Estimates, from a fitted model

# ML-estimated direct band gap [eV]; ML-estimated forbidden gap [eV]; ML-estimated temperature of fusion [kelvin]
Li2Eu3Sn2S8 | 1.95 1.88 1287
La2.88Y0.12InSn0.5S7 | 2.81 2.33 1539
Fd-3m ZnAl0.43Ga1.57O4 | 5.38 4.86 2051
Li3Al4Sn3Sb5As2 | 0.93 0.64 919
SbP (antimony phosphide) | 0.91 0.82 916
Tm0.97Tb0.03N | 1.49 1.86 2992
Y2SiS5 | 2.90 2.83 1594
La1.34Bi0.66S3 | 1.80 1.39 1622